| Compound | Space group | Case | Method | Ionisation energy [eV] |
|---|---|---|---|---|
| RaV3Cd2PO13 | C2/m | (001) surface | ML-DFT-r2SCAN | 6.58 |